Estimated by a model fitted to DFT

* bulk 2H-WSe2, Be on W's site next to interstitial H: surrogate HSE06 binding energy (positive if they attract) (between neutral defects) 1.81 eV
* HfZrO4 (Pc), Sr_Hf substitutional defect paired with a single F interstitial at nearest-neighbour distance, an ordered alloy: ML-HSE06 binding energy of the +1 complex 1.41 eV
* ferroelectric orthorhombic HfO2, complex of a Ba_Hf substitution and an extra, interstitial N atom: ML-predicted HSE06 Fermi-level-dependent binding energy at mid-gap 0.1 eV
* α-Al2O3, nearest-neighbour configuration of the Mg-on-Al substitution and B substituting for Al: ML-estimated HSE06 binding energy of the complex formed via B_Al(+2) + Mg_Al(0) → B_Al–Mg_Al(+2) 0.72 eV
* m-ZrO2, nearest-neighbor pair of a N atom occupying an O site and an In_Zr substitution: ML-predicted HSE06 complex binding energy with E_F at mid-gap -0.17 eV
* wurtzite GaN, Lu_Ga-Si_Ga complex: ML-predicted HSE06 binding energy for Lu_Ga(0) + Si_Ga(+1) → Lu_Ga–Si_Ga(+1) 0.12 eV
* wurtzite AlN, N on the Al sublattice paired with the Nb-on-Al substitution at nearest-neighbour distance: ML-HSE06 binding energy (positive if they attract) (N_Al(-3) + Nb_Al(-1) → N_Al–Nb_Al(-4)) 2.23 eV
* bulk hexagonal BN, extra, interstitial F atom beside a Mo_B substitution: ML-estimated HSE06 charge-neutral pair binding energy 4.73 eV
* InGaZnO4 (P2/m), complex of N substituting for O and a single K atom replacing Ga at nearest-neighbour separation, an ordered alloy: ML-HSE06 charge-conserving binding energy for K_Ga(-2) + N_O(+4) → K_Ga–N_O(+2) 3.68 eV
* 4H-SiC, complex of germanium on the silicon site and substitutional selenium on the silicon sublattice: surrogate HSE06 charge-conserving binding energy for Ge_Si(0) + Se_Si(+1) → Ge_Si–Se_Si(+1) -0.01 eV
* rock-salt MgO, nearest-neighbor pair of a K_i interstitial and P substituting for Mg: estimated HSE06 complex binding energy for total charge 0 1.13 eV
* beta-Si3N4 (P63/m), single Si atom replacing N paired with the P-on-N substitution at nearest-neighbour distance: ML-estimated HSE06 binding energy (positive if they attract) (P_N(0) + Si_N(-1) → P_N–Si_N(-1)) 0.36 eV
* bulk 2H-MoS2, Mg on Mo's site next to Zr on Mo's site: ML-estimated HSE06 binding energy evaluated at the conduction band's bottom -1.7 eV
* zinc-blende InP (F-43m), interstitial fluorine beside lanthanum in place of one indium atom: ML-predicted HSE06 binding energy (positive if they attract) (Fermi level at the conduction band's bottom) 0.42 eV
* antiferrodistortive SrTiO3, C substituting for O paired with a V_Sr vacancy: estimated HSE06 binding energy of the complex formed via C_O(+4) + v_Sr(-2) → C_O–v_Sr(+2) 1.37 eV
* α-quartz SiO2, niobium substituting for silicon next to antimony at a silicon site: surrogate HSE06 energy gain upon Nb_Si(+1) + Sb_Si(+1) → Nb_Si–Sb_Si(+2) -0.73 eV